Q: What does ML-r2SCAN+U give for W3Si2O13 [P-1]?
A: The phonon contribution to the Helmholtz free energy (T = 1000 K) is -164 meV/atom.

Task: estimate the ML-DFT-r2SCAN result for MnGaCr4S8 [I-42d].
Answer: T_D derived from the average phonon frequency 460 K